At the ML-HSE level, triclinic KSbB$_{2}$O$_{6}$ [P1, no. 1] shows an electronic dipole polarizability of 10.7 Å³ per formula unit. According to ML-HSE, monoclinic SrCoSb$_{2}$O$_{7}$ [P2$_{1}$/c, no. 14] has an electronic dipole polarizability of 16.0 Å³ per formula unit. According to ML-r²SCAN, cubic Mn$_{3}$In$_{6}$S$_{8}$O$_{4}$ [Fd-3m, no. 227] has an electronic dipole polarizability of 56.1 Å³ per formula unit. At the ML-r²SCAN level, clinopyroxene NaMnGe$_{2}$O$_{6}$ shows an electronic dipole polarizability of 13.4 Å³ per formula unit. According to ML-r²SCAN, orthorhombic Zn$_{2}$AsN$_{3}$ [Cmc2$_{1}$, no. 36] has an electronic dipole polarizability of 9.9 Å³ per formula unit. According to ML-HSE, rhombohedral CaBe$_{4}$S$_{5}$ [R3m, no. 160] has an electronic dipole polarizability of 21.5 Å³ per formula unit. At the ML-r2SCAN and r2SCAN+rVV10 level, tetragonal Ra$_{2}$TeSe$_{2}$ [I4/mmm, no. 139] shows an electronic dipole polarizability of 29.0 Å³ per formula unit. At the ML-r²SCAN level, Sr2TeO5 [C2/c] shows an electronic dipole polarizability of 12.7 Å³ per formula unit. At the ML-HSE level, hexagonal SrGa(BO$_{3}$)I$_{2}$ [P6$_{3}$/m, no. 176] shows an electronic dipole polarizability of 19.2 Å³ per formula unit. At the ML-r²SCAN level, Lu2GaSbO7 [Imma] shows an electronic dipole polarizability of 15.6 Å³ per formula unit. According to ML-HSE, cubic Cs$_{2}$AgMoF$_{6}$ [Fm-3m, no. 225] has an electronic dipole polarizability of 14.9 Å³ per formula unit. According to ML-r²SCAN, tetragonal GdBiO$_{2}$Te [I4mm, no. 107] has an electronic dipole polarizability of 18.1 Å³ per formula unit. At the ML-r²SCAN level, tetragonal In$_{5}$AgS$_{8}$ [I-4, no. 82] shows an electronic dipole polarizability of 54.7 Å³ per formula unit. At the ML-r2SCAN and r2SCAN+rVV10 level, orthorhombic AgBO$_{2}$ [Pca2$_{1}$, no. 29] shows an electronic dipole polarizability of 5.05 Å³ per formula unit. According to ML-r2SCAN and r2SCAN+rVV10, triclinic C$_{16}$H$_{15}$N$_{3}$O$_{5}$ [P-1, no. 2] has an electronic dipole polarizability of 33.7 Å³ per formula unit. According to ML-HSE, tetragonal KNaNdTaO$_{5}$ [P4/nmm, no. 129] has an electronic dipole polarizability of 13.3 Å³ per formula unit.